Rough figures, taken from calculations and perturbed at random

Crystal & Space group & System & Functional & Remark & Result \\
\hline
beta-Si3N4 & - & nearest-neighbor pair of C in place of one N atom and C in place of one N atom & approximate HSE06 & - & energy gain upon C_N(-1) + C_N(-1) → C_N–C_N(-2) -0.51 eV \\
wurtzite GaN & - & substitutional F on the N site next to Mg at a site normally held by Ga & approximate HSE06 & - & charge-conserving binding energy for F_N(0) + Mg_Ga(-1) → F_N–Mg_Ga(-1) 1.11 eV \\
bulk hexagonal BN & - & Be_B-V_B pair & approximate HSE06 & Be_B–v_B(0) can rearrange into a lower defect; Be_B–v_B(0) has rearranged away from the named sites; Be_B–v_B can rearrange into a lower defect; v_B can rearrange into a lower defect & binding energy associated with Be_B(0) + v_B(0) → Be_B–v_B(0) 2.35 eV \\
Si-I & - & extra, interstitial chromium atom beside zinc at a silicon site & approximate HSE06 & - & binding energy for E_F pinned at the conduction band's bottom 1.03 eV \\
wurtzite AlN & P63mc & N_i-N_i pair & approximate HSE06 & - & fixed-charge binding energy for N_i(-1) + N_i(0) → N_i–N_i(-1) 0.98 eV \\
4H-SiC & P63mc & Ge on Si's site next to P on Si's site & approximate HSE06 & - & Fermi-level-dependent binding energy at mid-gap -0.01 eV \\
monoclinic HfO2 & - & complex of La at a Hf site and a W_Hf substitution & approximate HSE06 & some electrons of La_Hf–W_Hf(-4) may be the host's own; some electrons of W_Hf(-3) may be the host's own & association energy for La_Hf(-1) + W_Hf(-3) → La_Hf–W_Hf(-4) -0.21 eV \\
α-Al2O3 & R-3c & C atom occupying an Al site next to an O interstitial & approximate HSE06 & - & energy lowering upon pairing, C_Al(-1) + O_i(-2) → C_Al–O_i(-3) 2.58 eV \\